Output of a DFT surrogate for real and hypothetical materials.

amorphous Sb60Al30Y10 oxide was studied in an ML model of a learned potential, where its volumetric mass density equals 4.29 g/cc.

hexagonal ZnS(10-10) [4H polytype] covered by rhombohedral MgB9N(01-15) was studied in ML-r2SCAN+rVV10 (remark: this method failed a lab check), where its work per unit area to separate the interface into two free surfaces equals 1.49 J/m².

Within ML-r2SCAN meta-GGA, Sr2CdO2F2 (space group P63/m) is found to have an effective mass of electrons of 0.50 m_e.

Within ML-r2SCAN+U, Ru2ZnMnO6 (space group R3) (at T = 300 K) is found to have a lattice thermal conductivity κ_pure of isotopically pure material of 7.2 W/(m·K).

Within ML-r2SCAN meta-GGA, VGa8 (space group I4/mmm) (remark: without LO-TO splitting) is found to have a maximum zone-center phonon frequency (no LO-TO splitting) of 233 cm^-1.

Within ML-r2SCAN with HSE06 band edges, the O vacancy (V_O) in Bi2S6O21 (space group P-1) (remark: further charges may be stable) is found to have an E(-/0) - E_VBM of 4.03 eV.

Within an ML model of a learned potential, amorphous Al67La13Si10Y10 oxide is found to have a volumetric mass density of 3.68 g/cc.

A Ge self-interstitial (Ge_i) in GeTa2O6 (space group C2/c) (in the growth limit that most favours this defect) was studied in ML-r2SCAN with HSE06 band edges (remark: further charges may be stable), where its formation energy with the Fermi level at midgap equals 1.66 eV.